ML estimates for known or invented materials (not simulated directly)

Antimony at the mercury position (Sb(Hg)) in Hg₂ZnS₃ [Cmc2₁, No. 36] was studied in ML-r2SCAN with HSE06 band edges (remark: further charges may be stable), where its transition level above valence band (0/-1) equals 1.46 eV.
Copper at the magnesium position (Cu(Mg)) in ordered Mg₀.₅Hg₀.₅Se [P3m1, No. 156] was studied in ML-DD-RSH-CAM (remark: further charges may be stable), where its transition level above valence band (0/-1) equals 0.93 eV.
Within ML-hybrid DFT (HSE06), silicon at the vanadium position (Si(V)) in yttrium orthovanadate [Cmcm, No. 63] (remark: further charges may be stable) is found to have a transition level above valence band (0/-1) of 1.19 eV.
Interstitial O in C16H14O4S [P-1] was studied in ML-r2SCAN+rVV10 with HSE06 band edges (remark: further charges may be stable), where its transition level above valence band (0/-1) equals 2.78 eV.
Within ML-hybrid DFT (HSE06), chromium at the aluminum position (Cr(Al)) in AgCd₂AlTe₄ [I4̄2m, No. 121] (remark: further charges may be stable) is found to have a transition level above valence band (0/-1) of 0.72 eV.
Magnesium at the yttrium position (Mg(Y)) in yttrium mononitride [Fm3̄m, No. 225] was studied in ML-hybrid DFT (HSE06) (remark: further charges may be stable), where its transition level above valence band (0/-1) equals 0.00 eV.
A calcium-on-aluminum antisite defect (Ca(Al)) in monocalcium aluminate [Fd3̄m, No. 227] was studied in ML-hybrid DFT (HSE06) (remark: further charges may be stable), where its transition level above valence band (0/-1) equals 0.74 eV.
S on B's site in Li2B2SeS3 [C2] was studied in ML-hybrid DFT (HSE06) (remark: further charges may be stable), where its transition level above valence band (0/-1) equals 1.64 eV.
Within ML-r2SCAN+rVV10 with HSE06 band edges, a selenium-on-molybdenum antisite defect (Se(Mo)) in ReMoSe₄ [P6̄m2, No. 187] (remark: further charges may be stable) is found to have a transition level above valence band (0/-1) of 0.74 eV.
Within ML-r2SCAN+rVV10 with HSE06 band edges, aluminum at the cadmium position (Al(Cd)) in ordered Mg₀.₅Cd₀.₅SnP₂ [I4̄, No. 82] (remark: further charges may be stable) is found to have a transition level above valence band (0/-1) of 1.85 eV.
Ni vacancy in Rb2NiSe3 [Cm] was studied in ML-DD-RSH-CAM (remark: further charges may be stable), where its transition level above valence band (0/-1) equals 1.40 eV.
Within ML-DD-RSH-CAM, a barium-on-strontium antisite defect (Ba(Sr)) in Ba₂Sr(BO₃)₂ [C2/m, No. 12] (remark: further charges may be stable) is found to have a transition level above valence band (0/-1) of 6.78 eV.